Machine-learning estimates, not calculations

Task: estimate the ML-r2SCAN+rVV10 result for Pnma IrGe(011) on I222 Ag2BaSnSe4(001) (remark: this method failed a lab check: work of separation).
Answer: work of separation 0.83 J/m²

Q: What does ML-r2SCAN+rVV10 give for Pnma Ca2Sn(100) on P-421m BaS3(001)?
A: The work of separation is 1.52 J/m².

Task: estimate the ML-r2SCAN+rVV10 result for orthorhombic PtSi (011) on an orthorhombic PbO (100) substrate (remark: this method failed a lab check: work of separation).
Answer: work of separation 0.49 J/m²

Q: What does ML-r2SCAN+rVV10 give for cubic LaB6 (111) on an orthorhombic CoB (001) substrate?
A: The work of separation is 3.35 J/m².

Task: estimate the ML-r2SCAN+rVV10 result for Pnnm NiSb2(101) on F-43m ScPdSb(100) (remark: this method failed a lab check: work of separation).
Answer: work of separation 1.74 J/m²

Task: estimate the ML-r2SCAN+rVV10 result for hexagonal PtSn (10-10) on a tetragonal TiH2 (101) substrate.
Answer: work of separation 1.25 J/m²

Task: estimate the ML-r2SCAN+rVV10 result for P-3m1 SrMg2Bi2(10-11) on Pbam Bi2Al4O9(010).
Answer: work of separation 0.7 J/m²

Q: What does ML-r2SCAN+rVV10 give for I4/mmm WSi2(110) on Fd-3m HfW2(111)?
A: The work of separation is 5.22 J/m².

Q: What does ML-r2SCAN+rVV10 give for rock-salt NbN (100) on an orthorhombic CuSe2 (101) substrate?
A: The work of separation is 1.66 J/m².

Task: estimate the ML-r2SCAN+rVV10 result for Pm-3m FeNi3(100) on P63/mmc Er(0001).
Answer: work of separation 4.03 J/m²

Task: estimate the ML-r2SCAN+rVV10 result for tetragonal TiGa3 (112) on a cubic SiGe (110) substrate (remark: this method failed a lab check: work of separation).
Answer: work of separation 2.21 J/m²

Q: What does ML-r2SCAN+rVV10 give for tetragonal MoB (001) on a monoclinic As2S3 (010) substrate (remark: this method failed a lab check: work of separation)?
A: The work of separation is 1.2 J/m².

Task: estimate the ML-r2SCAN+rVV10 result for tetragonal Ba3TiS5 (001) on a tetragonal AgIn5Se8 (001) substrate.
Answer: work of separation 0.65 J/m²

Task: estimate the ML-r2SCAN+rVV10 result for scheelite-type SrZnF4 (001) on an orthorhombic Bi2MoO6 (100) substrate.
Answer: work of separation 0.76 J/m²

Task: estimate the ML-r2SCAN+rVV10 result for tetragonal Ta2Se (001) on a tetragonal MoO2 (001) substrate.
Answer: work of separation 1.06 J/m²

Q: What does ML-r2SCAN+rVV10 give for Fm-3m BaSe(100) on I-42d AgAlTe2(101)?
A: The work of separation is 0.47 J/m².

Q: What does ML-r2SCAN+rVV10 give for F-43m LuNiSb(110) on Pnma GeS(100)?
A: The work of separation is 1.15 J/m².

Q: What does ML-r2SCAN+rVV10 give for δ-TaNi3 (010) on a body-centered cubic Na (110) substrate?
A: The work of separation is 1.68 J/m².

Task: estimate the ML-r2SCAN+rVV10 result for Fm-3m NdTe(100) on Fd-3m Ge(100) (remark: this method failed a lab check: work of separation).
Answer: work of separation 1.15 J/m²

Task: estimate the ML-r2SCAN+rVV10 result for Fm-3m Cu(100) on P63/mmc Ti(0001).
Answer: work of separation 4.25 J/m²

Task: estimate the ML-r2SCAN+rVV10 result for P63/mmc Nb2GaC(0001) on I41/amd Sn(100).
Answer: work of separation 3.22 J/m²

Task: estimate the ML-r2SCAN+rVV10 result for Cu(111) on LaInO3(010) (orthorhombic perovskite structure) (remark: this method failed a lab check: a work of adhesion's change between two substrates).
Answer: work of separation 2 J/m²

Task: estimate the ML-r2SCAN+rVV10 result for MgCu2-type ScNi2 (110) on a cubic Ca3BiN (100) substrate (remark: this method failed a lab check: work of separation).
Answer: work of separation 1.84 J/m²

Task: estimate the ML-r2SCAN+rVV10 result for rock-salt NbN (100) on a tetragonal TaO2 (100) substrate.
Answer: work of separation 1.32 J/m²

Q: What does ML-r2SCAN+rVV10 give for orthorhombic Ag3PS4 (010) on an α-Li3N (11-20) substrate?
A: The work of separation is 1.42 J/m².

Task: estimate the ML-r2SCAN+rVV10 result for cubic TmMg (100) on a half-Heusler HoNiSb (110) substrate (remark: this method failed a lab check: work of separation).
Answer: work of separation 2.38 J/m²

Q: What does ML-r2SCAN+rVV10 give for orthorhombic CuTe (001) on a cubic SrTiO3 (110) substrate (remark: this method failed a lab check: work of separation)?
A: The work of separation is 0.32 J/m².

Q: What does ML-r2SCAN+rVV10 give for a Pt3Sn (111)/Ti-terminated Ti3AlC2 (0001) stack (remark: this method has passed no lab check, and failed one on pairs that react)?
A: The work of separation is 4.98 J/m².

Task: estimate the ML-r2SCAN+rVV10 result for rutile-type IrO2 (110) on an orthorhombic CrSBr (001) substrate (remark: this method failed a lab check: work of separation).
Answer: work of separation 0.34 J/m²

Q: What does ML-r2SCAN+rVV10 give for P4/nmm LaCuOSe(100) on Fm-3m NaBr(110)?
A: The work of separation is 0.5 J/m².

Q: What does ML-r2SCAN+rVV10 give for monoclinic Ta2Se3 (10-1) on a cubic Si (100) substrate (remark: this method failed a lab check: work of separation)?
A: The work of separation is 0.94 J/m².

Q: What does ML-r2SCAN+rVV10 give for Cmcm Zr3AlN(001) on I4/mcm Ba3SiO5(110) (remark: this method failed a lab check: work of separation)?
A: The work of separation is 1.95 J/m².